Neither calculated nor measured, every value below is a machine-learned model's estimate of what the named method would find. Some random noise has been added.

Evaluating the E<sub>bind</sub> (neutral defects, > 0 is attractive) for the Si-Ti pair (Si<sub>O</sub>–Ti<sub>i</sub>) in theta-Al<sub>2</sub>O<sub>3</sub> with surrogate DFT-HSE06 gives 4.4 eV.
With surrogate DFT-HSE06, the stepwise interstitial binding energy for titanium at an interstitial site trapped by a complex of one vacancy and four Al on adjoining lattice sites in diamond-cubic Ge (remark: all defects neutral) is 1.89 eV.
Method: surrogate DFT-HSE06; property: binding energy of the complex (energy released on pairing) for neutral defects; structure: In on B's site next to In on B's site in cubic BAs (F-43m); value: about 0.0 eV.
Note that the surrogate r2SCAN+rVV10 relaxed separation work for Ti-ended Ti5Si3(0001) coated with Cr(110), with sulfur at an areal density of 11.8 nm^-2 at the boundary (remark: this method has passed no lab check, and failed one on pairs that react) is about 1.94 J m⁻².
Going by surrogate DFT-r2SCAN, the best-site segregation energy (interface minus semiconductor interior) for a-Zr0.8Sc0.2O1.9 on Ge(001) with one boron atom in an interstitial position at the interface (remark: an idealized interface; a learned potential made the glass) should be about -5.2 eV.
According to surrogate DFT-HSE06, the attachment energy (one extra neutral interstitial joining a neutral cluster, positive if bound) for diamond-cubic germanium containing an extra copper atom between lattice sites attached to a vacancy with two In on neighbouring lattice sites equals about 2.5 eV.
